Approximate values: calculated results with some random noise added.

Note on a pair made of the O interstitial and the O interstitial in beta-Si3N4 (remark: O_i–O_i can rearrange into a lower defect): (-/2-) double acceptor level above the valence band with approximate r2SCAN is about 1.65 eV.
Method: approximate PBE0; property: (-/2-) double acceptor level above the valence band; structure: a pair made of a F monovacancy and Y replacing Ca in cubic CaF2 (remark: at or just beyond a band edge in HSE06); value: about 10.1 eV.
Approximate HSE06 predicts the (-/2-) double acceptor level above the valence band for a pair made of a C substitutional and an Au substitutional in Si-I (remark: at or just beyond a band edge in HSE06) to be 1.2 eV.
For a system consisting of a pair made of a Zn substitutional and a P substitutional in diamond cubic Si (remark: at or just beyond a band edge in HSE06), the approximate r2SCAN (+/0) donor level above the valence band is about 0.6 eV.
Checked the approximate HSE06 (+/-) transition level above the valence band for a pair made of Ta replacing Hf and Sn replacing Hf in monoclinic HfO2 (P2_1/c) and got about 4.6 eV.
The (2-/3-) triple acceptor level above the valence band that approximate HSE06 assigns to a pair made of Zn replacing Al and C replacing O in α-Al2O3 (remark: C_O–Zn_Al(-2) is lower with its parts further apart; C_O–Zn_Al(-3) has rearranged away from the named sites) is 4.72 eV.
The entry for a pair made of Zn replacing Ga and Ge replacing Ga in monoclinic Ga2O3 records the approximate PBE0 (2+/+) double donor level above the valence band as about 0.9 eV.
The (+/0) donor level above the valence band that approximate HSE06 assigns to a pair made of a Ga monovacancy and Ca replacing Ga in wurtzite GaN (P6_3mc) (remark: Ca_Ga–v_Ga(+1) can rearrange into a lower defect; the host may rearrange around Ca_Ga–v_Ga(+1); the host may rearrange around Ca_Ga–v_Ga(0); Ca_Ga–v_Ga can rearrange into a lower defect) is 0.66 eV.
We consider O vacancy in cubic Y2O3 (Ia-3), for which the approximate r2SCAN (2+/+) double donor level above the valence band is 1.79 eV.
Within the approximate r2SCAN approximation, the (-/2-) double acceptor level above the valence band for Ge on Zr's site next to Ta on Zr's site in monoclinic ZrO2 (P21/c) (remark: some electrons of Ge_Zr–Ta_Zr(-2) may be the host's own) takes the value about 4.60 eV.
The approximate PBE0 number for the (0/-) acceptor level above the valence band of a pair made of Mg replacing Al and Hf replacing Al in corundum (Al2O3) is 7.6 eV.
Evaluating the (-/2-) double acceptor level above the valence band for a pair made of Zn replacing Ga and a Ga-on-As antisite in zinc-blende GaAs (F-43m) with approximate HSE06 gives about 1.2 eV.
Note on a pair made of an O monovacancy and Hf replacing Y in bixbyite Y2O3: (+/0) donor level above the valence band with approximate r2SCAN is 3.9 eV.
System: a pair made of F replacing O and F replacing O in sinoite (Si2N2O); functional: approximate r2SCAN; (0/2-) transition level above the valence band: 3.4 eV.
The approximate HSE06 (+/0) donor level above the valence band for a vacancy of Zr next to interstitial H in HfZrO4 (Pc, an ordered alloy) (remark: the host may rearrange around v_Zr–H_i(+1); the host may rearrange around v_Zr–H_i(0)) is 0.69 eV.
Evaluating the (+/0) donor level above the valence band for a pair made of S replacing N and C replacing Ga in wurtzite GaN (remark: the host may rearrange around C_Ga–S_N(0)) with approximate r2SCAN gives about 2.6 eV.
For Al on Zr's site next to a vacancy of O in HfZrO4 (Pc, an ordered alloy), approximate r2SCAN gives the (2+/+) double donor level above the valence band as 0.75 eV.
For a pair made of the H interstitial and S replacing As in CuAu-I ordered In0.5Ga0.5As (an ordered alloy), we find the approximate r2SCAN (2+/0) transition level above the valence band to be about 0.0 eV.
